AlAs0.75Sb0.25/In0.25Ga0.75As on GaAs(001) by ML-HSE06 + spin-orbit coupling (remark: this method failed a lab check) => E_v(AlAs0.75Sb0.25) - E_v(In0.25Ga0.75As) -0.17 eV
InGaAs (In fraction 0.4375)/AlSb interface on GaSb(001) by ML-HSE06 + spin-orbit coupling (remark: this method failed a lab check) => E_v(In0.4375Ga0.5625As) - E_v(AlSb) 0.01 eV
CdSSe (Se fraction 0.5)/GaAsSb (Sb fraction 0.4375) interface on In0.5625Ga0.4375As(001) by ML-HSE06 + spin-orbit coupling (remark: this method failed a lab check) => E_v(CdS0.5Se0.5) - E_v(GaAs0.5625Sb0.4375) -1.38 eV
AlAsSb (Sb fraction 0.9375)/MgSeTe (Te fraction 0.375) interface on In0.25Al0.75Sb(001) by ML-HSE06 + spin-orbit coupling (remark: this method failed a lab check) => E_v(AlAs0.0625Sb0.9375) - E_v(MgSe0.625Te0.375) 1.44 eV
AlP/In0.0625Al0.9375As0.5P0.5 interface on GaAs(001) by ML-HSE06 + spin-orbit coupling (remark: this method failed a lab check) => E_v(AlP) - E_v(In0.0625Al0.9375As0.5P0.5) -0.21 eV
InAs0.6875P0.3125/In0.125Ga0.875As0.375Sb0.625 on GaAs(001) by ML-HSE06 + spin-orbit coupling (remark: this method failed a lab check) => E_v(InAs0.6875P0.3125) - E_v(In0.125Ga0.875As0.375Sb0.625) -0.66 eV
GaAsSb (Sb fraction 0.5)/GaAsSb (Sb fraction 0.875) interface on GaAs(110) by ML-HSE06 + spin-orbit coupling (remark: this method failed a lab check) => E_v(GaAs0.5Sb0.5) - E_v(GaAs0.125Sb0.875) -0.41 eV
In0.875Ga0.125As/In0.1875Al0.8125As0.75Sb0.25 on InP(001) by ML-HSE06 + spin-orbit coupling (remark: this method failed a lab check) => E_v(In0.875Ga0.125As) - E_v(In0.1875Al0.8125As0.75Sb0.25) 0.22 eV
Ge/SiGe (Ge fraction 0.125) interface on ZnS0.4Te0.6(110) by ML-HSE06 + spin-orbit coupling (remark: this method failed a lab check) => E_v(Ge) - E_v(Si0.875Ge0.125) 0.50 eV
In0.5625Al0.1875Ga0.25As/ZnTe interface on CdSe0.75Te0.25(110) by ML-HSE06 + spin-orbit coupling (remark: this method failed a lab check) => E_v(In0.5625Al0.1875Ga0.25As) - E_v(ZnTe) 0.14 eV
InAlAs (In fraction 0.8125)/In0.5Al0.5As0.9375Sb0.0625 interface on In0.9625Ga0.0375P(001) by ML-HSE06 + spin-orbit coupling (remark: this method failed a lab check) => E_v(In0.8125Al0.1875As) - E_v(In0.5Al0.5As0.9375Sb0.0625) 0.15 eV
AlAs0.5Sb0.5/AlAs on GaAs(110) by ML-HSE06 + spin-orbit coupling (remark: this method failed a lab check) => E_v(AlAs0.5Sb0.5) - E_v(AlAs) 0.83 eV
In0.3125Al0.6875As0.875P0.125/InP interface on GaAs(001) by ML-HSE06 + spin-orbit coupling (remark: this method failed a lab check) => E_v(In0.3125Al0.6875As0.875P0.125) - E_v(InP) 0.01 eV
AlGaAs (Al fraction 0.0625)/AlGaSb (Al fraction 0.125) interface on InP(001) by ML-HSE06 + spin-orbit coupling (remark: this method failed a lab check) => E_v(Al0.0625Ga0.9375As) - E_v(Al0.125Ga0.875Sb) -0.66 eV
CdS0.5625Te0.4375/In0.125Ga0.875As0.3125Sb0.6875 on ZnTe(110) by ML-HSE06 + spin-orbit coupling (remark: this method failed a lab check) => E_v(CdS0.5625Te0.4375) - E_v(In0.125Ga0.875As0.3125Sb0.6875) -1.05 eV
In0.5Ga0.5As/GaAs0.8125P0.1875 on GaAs(001) by ML-HSE06 + spin-orbit coupling (remark: this method failed a lab check) => E_v(In0.5Ga0.5As) - E_v(GaAs0.8125P0.1875) 0.24 eV